Estimates for ideal, clean interfaces

Task: estimate the ML-predicted r2SCAN+rVV10 result for Im-3m Fe(100)/Pmc2$_1$ InGaN$_2$(100) [wurtzite (11-20)] (remark: this method failed a lab check: work of separation).
Answer: interfacial work of separation 2.62 J m-2

Task: estimate the ML-predicted r2SCAN+rVV10 result for P6$_3$/mmc Nb$_2$GaC(0001)/Fm-3m NbC(100).
Answer: interfacial work of separation 4.09 J m-2

Q: What does ML-predicted r2SCAN+rVV10 give for Pm-3m NiAl(110)/Cmce CoGe$_2$(110)?
A: The interfacial work of separation is 2.75 J m-2.

Task: estimate the ML-predicted r2SCAN+rVV10 result for Pm-3m TbZn(100) on Pnma MoGe2(101).
Answer: interfacial work of separation 3.58 J m-2

Q: What does ML-predicted r2SCAN+rVV10 give for Cmc21 Ca3Ti2O7(100) on Fm-3m LaN(100)?
A: The interfacial work of separation is 1.94 J m-2.

Task: estimate the ML-predicted r2SCAN+rVV10 result for Cmcm Pd$_3$Te$_2$(021)/Fm-3m Rh(111).
Answer: interfacial work of separation 2.81 J m-2

Task: estimate the ML-predicted r2SCAN+rVV10 result for Cmcm Ta$_3$N$_5$(001)/P2$_1$ Te$_2$O$_5$(001).
Answer: interfacial work of separation 1.29 J m-2

Task: estimate the ML-predicted r2SCAN+rVV10 result for P4/mmm NbRu(101)/Fddd RuAl$_2$(111) (remark: this method failed a lab check: work of separation).
Answer: interfacial work of separation 3.46 J m-2

Task: estimate the ML-predicted r2SCAN+rVV10 result for Fm-3m TaN(100)/Cmcm SrSn(001).
Answer: interfacial work of separation 1.19 J m-2

Task: estimate the ML-predicted r2SCAN+rVV10 result for Fd-3m YNi$_2$(111)/P6/mmm LaGa$_2$(0001).
Answer: interfacial work of separation 2.91 J m-2

Q: What does ML-predicted r2SCAN+rVV10 give for Fm-3m Co$_2$FeAl(111)/Pnnm OsP$_2$(010) (remark: this method failed a lab check: work of separation)?
A: The interfacial work of separation is 3.51 J m-2.

Q: What does ML-predicted r2SCAN+rVV10 give for Pm-3m TiTc(100)/C2/m Ni$_3$Sn$_4$(001)?
A: The interfacial work of separation is 3.28 J m-2.

Q: What does ML-predicted r2SCAN+rVV10 give for P-6m2 TaN(11-20)/Pm-3n V$_3$Sn(100)?
A: The interfacial work of separation is 4.67 J m-2.

Task: estimate the ML-predicted r2SCAN+rVV10 result for P6$_3$/mmc Mg(0001)/I4/mmm In(101).
Answer: interfacial work of separation 1.14 J m-2

Q: What does ML-predicted r2SCAN+rVV10 give for P2$_1$/c As$_2$S$_3$(010)/I-42d AgInS$_2$(110)?
A: The interfacial work of separation is 0.33 J m-2.

Task: estimate the ML-predicted r2SCAN+rVV10 result for Pm-3m RuAl(100)/C2/m Ni$_3$Sn$_4$(100).
Answer: interfacial work of separation 4.03 J m-2